Surrogate-model predictions

formula, theory, remark, work of separation W_sep [J/m²]
Fm-3m Co2FeGa(111) on Fm-3m Pt(111), estimated r²SCAN+rVV10, -, 4.63
LaZn(110)/TaNi2(112) interface, estimated r²SCAN+rVV10, -, 3.36
Pd3Te2(110)/Ag3AsS4(010) interface, estimated r²SCAN+rVV10, this method failed a lab check: work of separation, 0.9
ZnSiAs2(100)/Ga2AsP(001) [zincblende (100)] interface, estimated r²SCAN+rVV10, -, 0.83
I4/mmm WSi2(001) on Fd-3m Si(111), estimated r²SCAN+rVV10, this method failed a lab check: work of separation, 2.94
Fm-3m Pd(111) on P63/mmc Nb2GaC(0001), estimated r²SCAN+rVV10, -, 5.45
PtTe(0001)/HgCdTe2(001) [zincblende (100)] interface, estimated r²SCAN+rVV10, this method failed a lab check: work of separation, 0.34
CoGa(111)/Zr3GeO8(001) interface, estimated r²SCAN+rVV10, this method failed a lab check: work of separation, 1.81
PtGe2(110)/AlF3(10-14) interface, estimated r²SCAN+rVV10, this method failed a lab check: work of separation, 0.3
MgGeP2(110)/SiGe(110) interface, estimated r²SCAN+rVV10, -, 2.33
TaN(10-11) (P-62m)/TiAl3(001) interface, estimated r²SCAN+rVV10, -, 3.6
RbSmO2(10-14)/GdTaO4(010) interface, estimated r²SCAN+rVV10, -, 0.98